{"compound": "La4YZr4SiPd5Au5 (151)", "space_group": "Cmmm", "method": "ML-DFT (r2SCAN)", "WF [eV]": 3.36}
{"compound": "Hf2TcOs", "space_group": "Fm-3m", "system": "(331) surface", "method": "ML-DFT (r2SCAN)", "WF [eV]": 4.11}
{"compound": "ScNiBC", "space_group": "P4/nmm", "system": "(111) surface", "method": "ML-DFT (r2SCAN)", "WF [eV]": 4.10}
{"compound": "Lu6Nb2C7", "space_group": "P1", "system": "(011) surface", "method": "ML-DFT (r2SCAN)", "WF [eV]": 3.01}
{"compound": "PaB2 (0001)", "space_group": "P6/mmm", "method": "ML-DFT (r2SCAN)", "WF [eV]": 3.10}
{"compound": "AcSi", "space_group": "Pnma", "system": "(101) surface", "method": "ML-DFT (r2SCAN)", "WF [eV]": 2.35}
{"compound": "Yb3YO4 (31-1)", "space_group": "C2/m", "method": "ML-DFT (r2SCAN)", "WF [eV]": 2.29}
{"compound": "Zr2TiZn3", "space_group": "P4/mmm", "system": "(101) surface", "method": "ML-DFT (r2SCAN)", "WF [eV]": 3.89}